Approximate values from a learned model for real and hypothetical materials (not first-principles results)

[ML-r2SCAN+rVV10] bilayer AuTe4Br (remark: this method failed a lab check): work of separation = 0.346 J/m²
[ML-r2SCAN+rVV10] bilayer TcO3F (remark: this method failed a lab check): work of separation = 0.277 J/m²
[ML-r2SCAN+rVV10] two-layer LiBr(H₂O)₂ slab (remark: this method failed a lab check): work of separation = 0.393 J/m²
[ML-r2SCAN+rVV10] bilayer Mg2Se5 (group 15) (remark: this method failed a lab check): work of separation = 0.312 J/m²
[ML-r2SCAN+rVV10] two-layer CrP₂Te₇ slab (remark: this method failed a lab check): work of separation = 0.312 J/m²
[ML-r2SCAN+rVV10] two-layer TiSe slab (remark: this method failed a lab check): work of separation = 0.436 J/m²
[ML-r2SCAN+rVV10] bilayer PbSb2I4 (remark: this method failed a lab check): work of separation = 0.208 J/m²
[ML-r2SCAN+rVV10] two-layer Ta₂LiTe₄ slab (remark: this method failed a lab check): work of separation = 0.378 J/m²
[ML-r2SCAN+rVV10] two-layer RbRe₂O₄F₇ slab (remark: this method failed a lab check): work of separation = 0.287 J/m²
[ML-r2SCAN+rVV10] two-layer ThMgTe₂ slab (remark: this method failed a lab check): work of separation = 0.349 J/m²
[ML-r2SCAN+rVV10] two-layer Ta₂Te₆I slab (remark: this method failed a lab check): work of separation = 0.319 J/m²
[ML-r2SCAN+rVV10] two-layer IrNiTe₄ slab (remark: this method failed a lab check): work of separation = 0.747 J/m²
[ML-r2SCAN+rVV10] two-layer Sc₃Se₄ slab (remark: this method failed a lab check): work of separation = 0.313 J/m²
[ML-r2SCAN+rVV10] two-layer MoCdSO₆ slab (remark: this method failed a lab check): work of separation = 0.452 J/m²
[ML-r2SCAN+rVV10] bilayer SrHI (remark: this method failed a lab check): work of separation = 0.251 J/m²
[ML-r2SCAN+rVV10] two-layer IrClTe₄ slab (remark: this method failed a lab check): work of separation = 0.422 J/m²
[ML-r2SCAN+rVV10] two-layer ReCu₂Se₄ slab (remark: this method failed a lab check): work of separation = 0.339 J/m²
[ML-r2SCAN+rVV10] two-layer TiTaS₄ slab (remark: this method failed a lab check): work of separation = 0.339 J/m²
[ML-r2SCAN+rVV10] bilayer TaS2Cl2 (remark: this method failed a lab check): work of separation = 0.228 J/m²
[ML-r2SCAN+rVV10] bilayer VTe2I2 (remark: this method failed a lab check): work of separation = 0.236 J/m²
[ML-r2SCAN+rVV10] two-layer HfSe₅ slab (remark: this method failed a lab check): work of separation = 0.278 J/m²
[ML-r2SCAN+rVV10] two-layer TcCl₃ slab (remark: this method failed a lab check): work of separation = 0.226 J/m²
[ML-r2SCAN+rVV10] two-layer CdCl₂ slab (remark: this method failed a lab check): work of separation = 0.181 J/m²
[ML-r2SCAN+rVV10] two-layer Pd₃Pb₂Te₂ slab (remark: this method failed a lab check): work of separation = 0.572 J/m²
[ML-r2SCAN+rVV10] bilayer SO2 (remark: this method failed a lab check): work of separation = 0.193 J/m²
[ML-r2SCAN+rVV10] bilayer Nb3SBr7 (remark: this method failed a lab check): work of separation = 0.248 J/m²
[ML-r2SCAN+rVV10] two-layer ZrF₄ slab (remark: this method failed a lab check): work of separation = 0.452 J/m²
[ML-r2SCAN+rVV10] two-layer Mo₆CuTe₆ slab (remark: this method failed a lab check): work of separation = 0.348 J/m²
[ML-r2SCAN+rVV10] two-layer InTeBr slab (remark: this method failed a lab check): work of separation = 0.203 J/m²
[ML-r2SCAN+rVV10] two-layer Pt₂PdS₂ slab (remark: this method failed a lab check): work of separation = 0.517 J/m²
[ML-r2SCAN+rVV10] two-layer InS slab (remark: this method failed a lab check): work of separation = 0.244 J/m²
[ML-r2SCAN+rVV10] bilayer In₂Se₅ (space group 15) (remark: this method failed a lab check): work of separation = 0.317 J/m²